# A fitted model's guesses for known or invented materials (not calculations)

ML-r²SCAN run on ordered Ba0.375Sr0.25Ca0.375 (Immm) finished: hydrostatic bulk modulus = 11 GPa
ML-r²SCAN run on RbBaBi (P-62m) finished: total infrared intensity = 304 km/mol